ML estimates for materials that may not exist (not simulated directly)

Task: estimate the ML-HSE06 + SOC result for In0.6875Ga0.3125As/AlAs0.1875Sb0.8125 on InAs0.5P0.5(001) (remark: this method failed a lab check).
Answer: band offset VBM(In₀.₆₈₇₅Ga₀.₃₁₂₅As) − VBM(AlAs₀.₁₈₇₅Sb₀.₈₁₂₅) -0.17 eV

Task: estimate the ML-HSE06 + SOC result for the InₓGa₁₋ₓP (x = 0.75)/InₓGa₁₋ₓAs (x = 0.625) interface, strained to AlSb (001) (remark: this method failed a lab check).
Answer: band offset VBM(In₀.₇₅Ga₀.₂₅P) − VBM(In₀.₆₂₅Ga₀.₃₇₅As) -0.25 eV

Q: What does ML-HSE06 + SOC give for the ZnS₁₋ₓTeₓ (x = 0.8125)/InₓGa₁₋ₓAs (x = 0.4375) interface, strained to In₀.₄₃₇₅Al₀.₅₆₂₅As (001) (remark: this method failed a lab check)?
A: The band offset VBM(ZnS₀.₁₈₇₅Te₀.₈₁₂₅) − VBM(In₀.₄₃₇₅Ga₀.₅₆₂₅As) is -0.08 eV.

Task: estimate the ML-HSE06 + SOC result for the AlAs₁₋ₓSbₓ (x = 0.8125)/In₀.₀₆₂₅Al₀.₉₃₇₅As₀.₅Sb₀.₅ interface, strained to In₀.₃₇₅Al₀.₆₂₅As (001) (remark: this method failed a lab check).
Answer: band offset VBM(AlAs₀.₁₈₇₅Sb₀.₈₁₂₅) − VBM(In₀.₀₆₂₅Al₀.₉₃₇₅As₀.₅Sb₀.₅) 0.30 eV

Task: estimate the ML-HSE06 + SOC result for the Hg₀.₁₈₇₅Zn₀.₂₅Cd₀.₄₃₇₅Mg₀.₁₂₅Te/HgₓMg₁₋ₓTe (x = 0.5) interface, strained to CdTe (110) (remark: this method failed a lab check).
Answer: band offset VBM(Hg₀.₁₈₇₅Zn₀.₂₅Cd₀.₄₃₇₅Mg₀.₁₂₅Te) − VBM(Hg₀.₅Mg₀.₅Te) 0.12 eV

Task: estimate the ML-HSE06 + SOC result for GaAs/InAs0.125P0.875 on InP(001) (remark: this method failed a lab check).
Answer: band offset VBM(GaAs) − VBM(InAs₀.₁₂₅P₀.₈₇₅) 0.51 eV

Q: What does ML-HSE06 + SOC give for Al0.1875Ga0.8125As0.6875P0.3125/In0.6875Al0.3125P on GaAs(001) (remark: this method failed a lab check)?
A: The band offset VBM(Al₀.₁₈₇₅Ga₀.₈₁₂₅As₀.₆₈₇₅P₀.₃₁₂₅) − VBM(In₀.₆₈₇₅Al₀.₃₁₂₅P) is 0.36 eV.

Q: What does ML-HSE06 + SOC give for the In₀.₆₂₅Ga₀.₃₇₅As₀.₅₆₂₅P₀.₄₃₇₅/ZnₓMg₁₋ₓSe (x = 0.75) interface, strained to In₀.₃₇₅Ga₀.₆₂₅As (001) (remark: this method failed a lab check)?
A: The band offset VBM(In₀.₆₂₅Ga₀.₃₇₅As₀.₅₆₂₅P₀.₄₃₇₅) − VBM(Zn₀.₇₅Mg₀.₂₅Se) is 0.88 eV.

Task: estimate the ML-HSE06 + SOC result for the ZnₓCd₁₋ₓTe (x = 0.625)/Hg₀.₂₅Zn₀.₅Cd₀.₂₅Te interface, strained to InP (110) (remark: this method failed a lab check).
Answer: band offset VBM(Zn₀.₆₂₅Cd₀.₃₇₅Te) − VBM(Hg₀.₂₅Zn₀.₅Cd₀.₂₅Te) -0.18 eV

Task: estimate the ML-HSE06 + SOC result for Si0.5Ge0.5/Si0.40625Ge0.59375 on Si0.5Ge0.5(110) (remark: this method failed a lab check).
Answer: band offset VBM(Si₀.₅Ge₀.₅) − VBM(Si₀.₄₀₆₂₅Ge₀.₅₉₃₇₅) -0.09 eV

Task: estimate the ML-HSE06 + SOC result for the InₓGa₁₋ₓAs (x = 0.5)/Al₀.₈₁₂₅Ga₀.₁₈₇₅As₀.₄₃₇₅Sb₀.₅₆₂₅ interface, strained to In₀.₂₅Al₀.₇₅As (001) (remark: this method failed a lab check).
Answer: band offset VBM(In₀.₅Ga₀.₅As) − VBM(Al₀.₈₁₂₅Ga₀.₁₈₇₅As₀.₄₃₇₅Sb₀.₅₆₂₅) -0.17 eV

Task: estimate the ML-HSE06 + SOC result for the CdTe/InAs₀.₁₂₅P₀.₅Sb₀.₃₇₅ interface, strained to GaSb (110) (remark: this method failed a lab check).
Answer: band offset VBM(CdTe) − VBM(InAs₀.₁₂₅P₀.₅Sb₀.₃₇₅) -0.03 eV

Q: What does ML-HSE06 + SOC give for In0.3125Al0.6875As0.9375P0.0625/In0.75Al0.25As on InAs(001) (remark: this method failed a lab check)?
A: The band offset VBM(In₀.₃₁₂₅Al₀.₆₈₇₅As₀.₉₃₇₅P₀.₀₆₂₅) − VBM(In₀.₇₅Al₀.₂₅As) is -0.04 eV.

Q: What does ML-HSE06 + SOC give for the ZnₓCd₁₋ₓSe (x = 0.5625)/ZnₓCd₁₋ₓS (x = 0.3125) interface, strained to Zn₀.₆₂₅Cd₀.₃₇₅Se (001) (remark: this method failed a lab check)?
A: The band offset VBM(Zn₀.₅₆₂₅Cd₀.₄₃₇₅Se) − VBM(Zn₀.₃₁₂₅Cd₀.₆₈₇₅S) is 0.52 eV.

Task: estimate the ML-HSE06 + SOC result for Si0.75Ge0.15625Sn0.09375/ZnS0.375Se0.3125Te0.3125 on Si0.40625Ge0.59375(110) (remark: this method failed a lab check).
Answer: band offset VBM(Si₀.₇₅Ge₀.₁₅₆₂₅Sn₀.₀₉₃₇₅) − VBM(ZnS₀.₃₇₅Se₀.₃₁₂₅Te₀.₃₁₂₅) 0.72 eV

Task: estimate the ML-HSE06 + SOC result for the GaSb/MgS₁₋ₓTeₓ (x = 0.375) interface, strained to In₀.₆₂₅Al₀.₃₇₅As (001) (remark: this method failed a lab check).
Answer: band offset VBM(GaSb) − VBM(MgS₀.₆₂₅Te₀.₃₇₅) 1.85 eV

Q: What does ML-HSE06 + SOC give for the In₀.₀₆₂₅Al₀.₁₈₇₅Ga₀.₇₅As/InP interface, strained to InP (001) (remark: this method failed a lab check)?
A: The band offset VBM(In₀.₀₆₂₅Al₀.₁₈₇₅Ga₀.₇₅As) − VBM(InP) is 0.50 eV.

Task: estimate the ML-HSE06 + SOC result for GaAs/In0.75Al0.25As0.75P0.25 on GaAs(001) (remark: this method failed a lab check).
Answer: band offset VBM(GaAs) − VBM(In₀.₇₅Al₀.₂₅As₀.₇₅P₀.₂₅) 0.00 eV

Q: What does ML-HSE06 + SOC give for the HgₓCd₁₋ₓTe (x = 0.375)/AlAs interface, strained to In₀.₁₂₅Al₀.₈₇₅Sb (110) (remark: this method failed a lab check)?
A: The band offset VBM(Hg₀.₃₇₅Cd₀.₆₂₅Te) − VBM(AlAs) is 0.41 eV.

Task: estimate the ML-HSE06 + SOC result for the Si₀.₈₁₂₅Ge₀.₀₆₂₅Sn₀.₁₂₅/Si₁₋ₓSnₓ (x = 0.125) interface, strained to Si₀.₇₈₁₂₅Ge₀.₂₁₈₇₅ (001) (remark: this method failed a lab check).
Answer: band offset VBM(Si₀.₈₁₂₅Ge₀.₀₆₂₅Sn₀.₁₂₅) − VBM(Si₀.₈₇₅Sn₀.₁₂₅) 0.05 eV

Task: estimate the ML-HSE06 + SOC result for GaAs0.3125P0.6875/Al0.9375Ga0.0625P on AlAs0.5P0.5(001) (remark: this method failed a lab check).
Answer: band offset VBM(GaAs₀.₃₁₂₅P₀.₆₈₇₅) − VBM(Al₀.₉₃₇₅Ga₀.₀₆₂₅P) 0.70 eV

Task: estimate the ML-HSE06 + SOC result for the Al₀.₃₁₂₅Ga₀.₆₈₇₅As₀.₆₈₇₅P₀.₃₁₂₅/Zn₀.₉₃₇₅Mg₀.₀₆₂₅S₀.₁₈₇₅Se₀.₈₁₂₅ interface, strained to AlAs (001) (remark: this method failed a lab check).
Answer: band offset VBM(Al₀.₃₁₂₅Ga₀.₆₈₇₅As₀.₆₈₇₅P₀.₃₁₂₅) − VBM(Zn₀.₉₃₇₅Mg₀.₀₆₂₅S₀.₁₈₇₅Se₀.₈₁₂₅) 0.82 eV

Q: What does ML-HSE06 + SOC give for the InP/AlAs₁₋ₓSbₓ (x = 0.75) interface, strained to GaAs (001) (remark: this method failed a lab check)?
A: The band offset VBM(InP) − VBM(AlAs₀.₂₅Sb₀.₇₅) is -0.82 eV.

Task: estimate the ML-HSE06 + SOC result for the AlₓGa₁₋ₓAs (x = 0.625)/In₀.₄₃₇₅Al₀.₅₆₂₅As₀.₃₇₅P₀.₆₂₅ interface, strained to GaAs (001) (remark: this method failed a lab check).
Answer: band offset VBM(Al₀.₆₂₅Ga₀.₃₇₅As) − VBM(In₀.₄₃₇₅Al₀.₅₆₂₅As₀.₃₇₅P₀.₆₂₅) 0.19 eV

Task: estimate the ML-HSE06 + SOC result for In0.9375Al0.0625As0.125P0.875/Cd0.6875Mg0.3125S0.875Se0.125 on InP(001) (remark: this method failed a lab check).
Answer: band offset VBM(In₀.₉₃₇₅Al₀.₀₆₂₅As₀.₁₂₅P₀.₈₇₅) − VBM(Cd₀.₆₈₇₅Mg₀.₃₁₂₅S₀.₈₇₅Se₀.₁₂₅) 1.09 eV

Task: estimate the ML-HSE06 + SOC result for the Al₀.₆₈₇₅Ga₀.₃₁₂₅As₀.₁₈₇₅P₀.₈₁₂₅/Al₀.₂₅Ga₀.₇₅As₀.₁₈₇₅P₀.₈₁₂₅ interface, strained to GaAs (001) (remark: this method failed a lab check).
Answer: band offset VBM(Al₀.₆₈₇₅Ga₀.₃₁₂₅As₀.₁₈₇₅P₀.₈₁₂₅) − VBM(Al₀.₂₅Ga₀.₇₅As₀.₁₈₇₅P₀.₈₁₂₅) -0.27 eV

Task: estimate the ML-HSE06 + SOC result for In0.5625Al0.4375As/In0.875Ga0.125As0.1875P0.8125 on Ge0.875Sn0.125(110) (remark: this method failed a lab check).
Answer: band offset VBM(In₀.₅₆₂₅Al₀.₄₃₇₅As) − VBM(In₀.₈₇₅Ga₀.₁₂₅As₀.₁₈₇₅P₀.₈₁₂₅) 0.15 eV

Q: What does ML-HSE06 + SOC give for Hg0.625Cd0.375Te/InSb on Hg0.125Cd0.875Te(001) (remark: this method failed a lab check)?
A: The band offset VBM(Hg₀.₆₂₅Cd₀.₃₇₅Te) − VBM(InSb) is -0.29 eV.

Task: estimate the ML-HSE06 + SOC result for the InₓGa₁₋ₓAs (x = 0.125)/Al₀.₇₅Ga₀.₂₅As₀.₆₂₅Sb₀.₃₇₅ interface, strained to In₀.₁₂₅Ga₀.₈₇₅As (001) (remark: this method failed a lab check).
Answer: band offset VBM(In₀.₁₂₅Ga₀.₈₇₅As) − VBM(Al₀.₇₅Ga₀.₂₅As₀.₆₂₅Sb₀.₃₇₅) -0.15 eV

Task: estimate the ML-HSE06 + SOC result for the GaAs/AlₓGa₁₋ₓAs (x = 0.0625) interface, strained to InP (001) (remark: this method failed a lab check).
Answer: band offset VBM(GaAs) − VBM(Al₀.₀₆₂₅Ga₀.₉₃₇₅As) 0.03 eV

Task: estimate the ML-HSE06 + SOC result for Al0.375Ga0.625Sb/InAs on InP(001) (remark: this method failed a lab check).
Answer: band offset VBM(Al₀.₃₇₅Ga₀.₆₂₅Sb) − VBM(InAs) 0.58 eV

Task: estimate the ML-HSE06 + SOC result for the In₀.₂₅Al₀.₁₂₅Ga₀.₆₂₅As/In₀.₃₇₅Al₀.₅₆₂₅Ga₀.₀₆₂₅As interface, strained to InP (001) (remark: this method failed a lab check).
Answer: band offset VBM(In₀.₂₅Al₀.₁₂₅Ga₀.₆₂₅As) − VBM(In₀.₃₇₅Al₀.₅₆₂₅Ga₀.₀₆₂₅As) 0.29 eV